Estimated by a model fitted to DFT

estimated HSE06 run on cubic yttrium(III) oxide, S_O-Ti_Y finished: binding energy (positive if they attract) (Fermi level at mid-gap) = 0.84 eV
ML-HSE06 run on 4H-carborundum (P6₃mc, hexagonal), Te_Si-Liᵢ finished: binding energy (positive if they attract) (Fermi level at the valence band's top) = -0.78 eV